Calculated results with some random noise added

| formula | space group | case | functional | remark | result |
|---|---|---|---|---|---|
| monoclinic HfO2 | - | F on O's site next to S on O's site | approximate HSE06 | a level of F_O–S_O may be missing | +1/-1 level relative to the VBM 5.06 eV |
| m-ZrO2 | - | Si substituting for Zr in the first coordination shell of Al occupying one Zr site | approximate HSE06 | the host may rearrange around Al_Zr–Si_Zr(+1) | thermodynamic +1/0 level above the valence band 0.15 eV |
| 4H-SiC | P63mc | Be on Si's site next to P on C's site | approximate HSE06 | - | +1/0 charge-state transition energy above the VBM 0.08 eV |